Estimates, from a fitted model

Each compound, then its ML-estimated shear modulus G [GPa]
Ti3GaCN 129
Rb3IO5 13.4
Al0.4Pt3.6 76
Mn2Cd2Sb3P 24.2
H2Se (Pbcm) 4.52
chromium germanide (Cr2Ge) 67
Ga(MnB)2 94
As0.33Sb1.67Te3 18.4
CaGa3 34.1
Na0.25Sr0.75C 22.1
Cu2SiO4 54
molybdenum tungsten selenide (Mo1.25W0.75Se4) 35.0
MoBi2 intermetallic 28.8
Hg3Rh5 intermetallic (Pbam) 53
MnMo2 intermetallic 91
Rb2Mn2Ni4Si4O15 (Imm2) 41.7
Nb2P0.6As0.4C 136
aluminum molybdenum silicide (AlMoSi) 123
Mn23Rh6 intermetallic 76
AgBr4S3Sb3 10.2
HfFe0.8Al1.2 79
copper lanthanum rubidium sulfide (CuLa2RbS4) 25.4
TiZnSb2Ru2 65
Si2Cr2O7 100